Machine-learning estimates, not calculations

lanthanum oxychloride (001) covered by indium vanadate (001) was studied in ML-estimated r²SCAN+rVV10, where its work of separation equals 0.78 J/m².
Within ML-estimated r²SCAN+rVV10, calcium selenide (100) covered by molybdenum mononitride (10-10) (remark: this method failed a lab check: work of separation) is found to have a work of separation of 0.83 J/m².
Within ML-estimated r²SCAN+rVV10, silver indium sulfide (110) covered by cobalt aluminide (100) (remark: this method failed a lab check: work of separation) is found to have a work of separation of 3.16 J/m².
Within ML-estimated r²SCAN+rVV10, platinum dioxide (110) covered by gallium fluoride (01-12) is found to have a work of separation of 0.8 J/m².
Fm-3m MgO(100) on P-421m BaS3(001) was studied in ML-estimated r²SCAN+rVV10, where its work of separation equals 0.32 J/m².
KErS2(10-14) covered by barium magnesium fluoride (010) was studied in ML-estimated r²SCAN+rVV10, where its work of separation equals 0.66 J/m².
Within ML-estimated r²SCAN+rVV10, thallium indium diselenide (211) covered by vanadium nitride (100) (remark: this method failed a lab check: work of separation) is found to have a work of separation of 0.71 J/m².
Within ML-estimated r²SCAN+rVV10, C2/c BiO2(111) on P-3m1 MgBr2(0001) is found to have a work of separation of 0.25 J/m².